Surrogate-model predictions

Fddd TiGe2(111) on Fm-3m InTe(111) by surrogate r2SCAN+rVV10 => work of separation per unit area 0.99 J m⁻²
SrSnO3(010) covered by Pd(100) by surrogate r2SCAN+rVV10 (remark: this method failed a lab check: work of separation) => work of separation per unit area 1.83 J m⁻²
Rh(111) on top of wolframite-type InTaO4(−111) by surrogate r2SCAN+rVV10 (remark: this method failed a lab check: a work of adhesion's change between two substrates) => interface separation energy 1.47 J m⁻²
Pb(111) on NiSi(111) (MnP structure) by surrogate r2SCAN+rVV10 (remark: this method has passed no lab check, and failed one on pairs that react) => interface separation energy 1.53 J m⁻²
Pm-3m NdCd(100) on C2221 BaNb2O6(021) by surrogate r2SCAN+rVV10 (remark: this method failed a lab check: work of separation) => work of separation per unit area 1.79 J m⁻²
ZrB12(100) covered by α-W(111) by surrogate r2SCAN+rVV10 => work of separation per unit area 5.04 J m⁻²
Pm-3m Sc3InN(110) on Fm-3m NbN(100) by surrogate r2SCAN+rVV10 => work of separation per unit area 1.97 J m⁻²
K(110) on top of tugarinovite-type MoO2(010) by surrogate r2SCAN+rVV10 (remark: this method has passed no lab check, and failed one on pairs that react) => interface separation energy 1.4 J m⁻²
Pt5Se4(001) covered by NbB(010) by surrogate r2SCAN+rVV10 => work of separation per unit area 3.23 J m⁻²
LaRh2(110) covered by SrRuO3(100) by surrogate r2SCAN+rVV10 => work of separation per unit area 3.52 J m⁻²
Nb2O5(100) covered by rhombohedral Al2O3(0001) by surrogate r2SCAN+rVV10 => work of separation per unit area 1.14 J m⁻²
CrN(100) covered by ScAl3(110) by surrogate r2SCAN+rVV10 (remark: this method failed a lab check: work of separation) => work of separation per unit area 2.12 J m⁻²